ML-r²SCAN predicts that a neutral vacancy on the oxygen sublattice (V_O) in CaB2O4 [P6_3, #173] (O-rich) has an energy of formation of 6.47 eV.

ML-r²SCAN gives the (011) surface of Sr2ScAlO5 [Pnma] an ionization potential (IP) of 4.49 eV.

ML-r²SCAN predicts that Ge and Pt on each other's sites in CePtGe [Pmmn, #59] (charge: 0) has a close anti-site pair energy of 1.25 eV.

ML-r2SCAN with hybrid band edges gives an a-Zr0.9La0.1O1.95/InGaAs2 gate stack (remark: a learned potential made the glass; this method failed a lab check) a conduction band discontinuity ΔE_c (positive if higher in the insulator) of 2.39 eV.

ML-r2SCANh gives ordered Ti0.5Hf0.5O2 [Cmc2_1, #36] (remark: without LO-TO splitting) a top zone-centre optical mode of 830 1/cm.

ML-r²SCAN gives a neutral O vacancy in Tl4MnIr3O14 [R-3m] (O-rich) an energy of formation of 0.66 eV.

ML-r2SCAN+rVV10 gives amorphous Sb30Se4Te66 (remark: a learned potential made the glass) an elastic modulus of 20.9 GPa.

ML-DD-RSH-CAM with spin-orbit coupling gives MgCd2O3 [Cc, #9] an estimated energy gap of 3.19 eV.

ML-HSE06+SOC gives the ZnSTe (Te fraction 0.8125)/ZnCdSe (Zn fraction 0.4375) interface (substrate: CdS(001)) (remark: this method failed a lab check) a valence band discontinuity ΔE_v (positive if higher in the first layer) of 0.81 eV.

ML-r²SCAN predicts that La2BaIrO6 (11-3) [P2_1/c, #14] (from the bulk band edges) has an ionization potential (IP) of 3.55 eV.

ML-HSE gives Tl2Ca(CO4)2 (0001) [R-3m, #166] (from the bulk band edges) an ionization potential (IP) of 7.19 eV.

ML-r²SCAN predicts that PdCuAl6 [R-3m, #166] has a formation energy of -0.28 eV per atom.